compound	space group	case	theory	result
Y2AlAs3O12	P63/m	neutral O vacancy, O-rich	ML-r2SCAN	E_form 2.53 eV
Rb2ReO2Br4(112)	I4/mmm	-	ML-r2SCAN+rVV10	specific surface energy 0.18 J/m²